Estimated by a model fitted to DFT

Task: estimate the ML-predicted HSE result for a nearest-neighbor K_i–N_C pair in zinc-blende silicon carbide.
Answer: binding energy of the complex (energy released on pairing) for (N_C–K_i)[0] from N_C[+1] + K_i[+1] + 2 e⁻ -0.16 eV

Q: What does ML-predicted HSE give for a nearest-neighbor V_Si–Ti_Si pair in orthorhombic disilicon dinitride oxide (space group #36)?
A: The binding energy of the complex (energy released on pairing) for neutral defects is 1.05 eV.

Task: estimate the estimated r²SCAN result for interstitial platinum (Pt_i) diffusion in corundum aluminium oxide (q=+1).
Answer: migration barrier 1.76 eV

Q: What does ML-predicted HSE give for interstitial H next to interstitial N in 2H-MoS2 (space group P63/mmc)?
A: The binding energy of the complex (energy released on pairing) for (H_i–N_i)[0] from H_i[+1] + N_i[-1] is 2.3 eV.

Task: estimate the ML-predicted HSE result for a nearest-neighbor V_W–C_Se pair in 2H-tungsten diselenide (space group #194) (remark: shallow levels aren't counted).
Answer: (0/-1) level relative to the valence band maximum 0.68 eV

Task: estimate the estimated HSE result for Sn on La's site next to a vacancy of La in hexagonal La2O3 (space group P-3m1).
Answer: binding energy of the complex (energy released on pairing) for (Sn_La–V_La)[-2] from Sn_La[+1] + V_La[-3] 0.66 eV

Q: What does ML-predicted r²SCAN give for As migration by the vacancy mechanism in Ir (space group Fm-3m) (fcc, on Ir's site, paired with a vacancy of Ir)?
A: The migration barrier is 1.92 eV.

Task: estimate the ML-HSE result for a nearest-neighbor La_Ga–B_Ga pair in gallium(III) phosphide.
Answer: binding energy of the complex (energy released on pairing) for neutral defects 0.35 eV

Q: What does ML-estimated HSE give for a nearest-neighbor Co_i–C_Mg pair in magnesia?
A: The binding energy of the complex (energy released on pairing) for (C_Mg–Co_i)[-1] from C_Mg[-1] + Co_i[0] is 3.72 eV.

Task: estimate the ML-estimated HSE result for a nearest-neighbor C_i–V_Si pair in zinc-blende Si0.5Ge0.5 (ordered alloy structure).
Answer: binding energy of the complex (energy released on pairing) for (V_Si–C_i)[+1] from V_Si[0] + C_i[+1] 2.42 eV

Q: What does ML-estimated HSE give for a nearest-neighbor Mn_Ga–Fe_Ga pair in gallium(III) nitride?
A: The binding energy of the complex (energy released on pairing) for neutral defects is 0.22 eV.

Q: What does ML-estimated HSE give for a nearest-neighbor C_i–Lu_Si pair in silicon?
A: The binding energy of the complex (energy released on pairing) for p-type limit, E_F = E_v is 1.16 eV.